Task: estimate the ML-r²SCAN+D3 result for amorphous Ga–Ge–Te–Se (13 at.% Ga, 19 at.% Ge, 25 at.% Te and 43 at.% Se) (remark: a learned potential made the glass).
Answer: energy of formation per atom -0.21 eV/atom

Q: What does ML-r²SCAN give for amorphous Si0.51Al0.45Ti0.04Ox (remark: a learned potential made the glass)?
A: The energy of formation per atom is -3.00 eV/atom.

Task: estimate the ML-r²SCAN result for amorphous Si0.61Ta0.2La0.19Ox (remark: a learned potential made the glass).
Answer: energy of formation per atom -3.08 eV/atom

Q: What does ML-r²SCAN+D3 give for amorphous Ge–Sb–Se–S (15 at.% Ge, 18 at.% Sb, 40 at.% Se and 27 at.% S) (remark: a learned potential made the glass)?
A: The energy of formation per atom is -0.19 eV/atom.

Q: What does ML-r²SCAN+D3 give for amorphous Ge–Si–Se–S (8 at.% Ge, 23 at.% Si, 59 at.% Se and 10 at.% S) (remark: a learned potential made the glass)?
A: The energy of formation per atom is -0.35 eV/atom.

Task: estimate the ML-r²SCAN+D3 result for amorphous Al–Ge–Sb–Se (26 at.% Al, 11 at.% Ge, 32 at.% Sb and 31 at.% Se) (remark: a learned potential made the glass).
Answer: energy of formation per atom -0.45 eV/atom

Task: estimate the ML-r²SCAN result for amorphous S86Mg7Ta7 oxide (remark: a learned potential made the glass).
Answer: energy of formation per atom -2.11 eV/atom

Q: What does ML-r²SCAN give for amorphous Si-Al-Y-O-N (cation ratio Si:Al:Y = 82:11:7, N/(N+O) = 0.25) (remark: a learned potential made the glass)?
A: The energy of formation per atom is -2.44 eV/atom.

Task: estimate the ML-r²SCAN result for amorphous Si0.59Sc0.21La0.2Ox (remark: a learned potential made the glass).
Answer: energy of formation per atom -3.25 eV/atom

Task: estimate the ML-r²SCAN result for amorphous Si57Ta43 oxide (remark: a learned potential made the glass).
Answer: energy of formation per atom -2.92 eV/atom

Q: What does ML-r²SCAN give for amorphous Si0.54La0.4Ti0.06Ox (remark: a learned potential made the glass)?
A: The energy of formation per atom is -3.30 eV/atom.

Task: estimate the ML-r²SCAN result for amorphous Al37Ta35Si28 oxide (remark: a learned potential made the glass).
Answer: energy of formation per atom -2.98 eV/atom

Q: What does ML-r²SCAN give for amorphous Si-Mg-O-N (cation ratio Si:Mg = 95:5, N/(N+O) = 0.35) (remark: a learned potential made the glass)?
A: The energy of formation per atom is -2.15 eV/atom.

Task: estimate the ML-r²SCAN result for amorphous Mg0.45Si0.4Al0.15Ox (remark: a learned potential made the glass).
Answer: energy of formation per atom -2.96 eV/atom

Task: estimate the ML-r²SCAN result for amorphous Si-Al-La-O-N (cation ratio Si:Al:La = 75:14:11, N/(N+O) = 0.33) (remark: a learned potential made the glass).
Answer: energy of formation per atom -2.35 eV/atom

Task: estimate the ML-r²SCAN+D3 result for amorphous As–S (42 at.% As and 58 at.% S) (remark: a learned potential made the glass).
Answer: energy of formation per atom -0.06 eV/atom

Q: What does ML-r²SCAN give for amorphous Si50Mg25Y25 oxynitride with 18% N (remark: a learned potential made the glass)?
A: The energy of formation per atom is -2.80 eV/atom.

Q: What does ML-r²SCAN+D3 give for amorphous Ga–Ge–Si–Se (30 at.% Ga, 23 at.% Ge, 17 at.% Si and 30 at.% Se) (remark: a learned potential made the glass)?
A: The energy of formation per atom is -0.28 eV/atom.

Task: estimate the ML-r²SCAN result for amorphous Al77Mg12Ta8Si3 oxide (remark: a learned potential made the glass).
Answer: energy of formation per atom -3.08 eV/atom

Task: estimate the ML-r²SCAN result for amorphous Y77Si23 oxide (remark: a learned potential made the glass).
Answer: energy of formation per atom -3.47 eV/atom

Task: estimate the ML-r²SCAN result for amorphous Ge-La-Ta-O-N (cation ratio Ge:La:Ta = 75:20:5, N/(N+O) = 0.24) (remark: a learned potential made the glass).
Answer: energy of formation per atom -2.04 eV/atom

Q: What does ML-r²SCAN+D3 give for amorphous As–Se–S (27 at.% As, 16 at.% Se and 57 at.% S) (remark: a learned potential made the glass)?
A: The energy of formation per atom is -0.01 eV/atom.

Q: What does ML-r²SCAN give for amorphous Al-Ga-O-N (cation ratio Al:Ga = 69:31, N/(N+O) = 0.12) (remark: a learned potential made the glass)?
A: The energy of formation per atom is -2.61 eV/atom.

Task: estimate the ML-r²SCAN result for amorphous Si-Ta-O-N (cation ratio Si:Ta = 68:32, N/(N+O) = 0.4) (remark: a learned potential made the glass).
Answer: energy of formation per atom -2.07 eV/atom

Q: What does ML-r²SCAN give for amorphous Al36Si26La19Ta19 oxide (remark: a learned potential made the glass)?
A: The energy of formation per atom is -3.18 eV/atom.

Q: What does ML-r²SCAN give for amorphous Al0.67Ta0.24Si0.09Ox (remark: a learned potential made the glass)?
A: The energy of formation per atom is -3.05 eV/atom.

Task: estimate the ML-r²SCAN+D3 result for amorphous Ge–As–Sb–Se (25 at.% Ge, 20 at.% As, 7 at.% Sb and 48 at.% Se) (remark: a learned potential made the glass).
Answer: energy of formation per atom -0.09 eV/atom

Task: estimate the ML-r²SCAN result for amorphous Si0.43Al0.35Ti0.22Ox (remark: a learned potential made the glass).
Answer: energy of formation per atom -3.01 eV/atom

Q: What does ML-r²SCAN+D3 give for amorphous Ge–As–Te–Se (8 at.% Ge, 48 at.% As, 32 at.% Te and 12 at.% Se) (remark: a learned potential made the glass)?
A: The energy of formation per atom is 0.08 eV/atom.

Q: What does ML-r²SCAN give for amorphous Si-Mg-Y-O-N (cation ratio Si:Mg:Y = 49:32:19, N/(N+O) = 0.07) (remark: a learned potential made the glass)?
A: The energy of formation per atom is -2.97 eV/atom.

Q: What does ML-r²SCAN give for amorphous Si62Ti38 oxynitride with 21% N (remark: a learned potential made the glass)?
A: The energy of formation per atom is -2.49 eV/atom.

Task: estimate the ML-r²SCAN+D3 result for amorphous As66Se26Te8 (remark: a learned potential made the glass).
Answer: energy of formation per atom 0.07 eV/atom